Neural-network predictions for known or invented materials:

Compound	Theory	Remark	Barrier height Φ_Bn [eV]
monoclinic Pt5Se4(001)/orthorhombic LaAsTe(101) interface	ML-r2SCAN+rVV10 with HSE06 band edges	this method failed a lab check	0.4
tetragonal WSi2(110)/rhombohedral CuInO2(01-12) interface	ML-r2SCAN+rVV10 with HSE06 band edges	this method failed a lab check	0.3
hexagonal Ti2AlN(0001)/cubic GaAs(110) interface	ML-r2SCAN+rVV10 with HSE06 band edges	this method failed a lab check	0.4
cubic TiIr3(110)/monoclinic MgMoO4(110) interface	ML-r2SCAN+rVV10 with HSE06 band edges	this method failed a lab check	1.2
orthorhombic NiGe(011)/monoclinic Ca3WO6(001) interface, lattice match 3	ML-r2SCAN+rVV10 with HSE06 band edges	this method failed a lab check	0.8
cubic YB12(100)/tetragonal Pb2ZrTiO6(110) [perovskite (100)] interface	ML-r2SCAN+rVV10 with HSE06 band edges	this method failed a lab check	0.7
hexagonal TaB2(0001)/orthorhombic MgGeN2(010) interface, lattice match 2	ML-r2SCAN+rVV10 with HSE06 band edges	this method failed a lab check	1.3
monoclinic Pt6Si5(001)/hexagonal AgAlO2(10-10) interface	ML-r2SCAN+rVV10 with HSE06 band edges	this method failed a lab check	0.8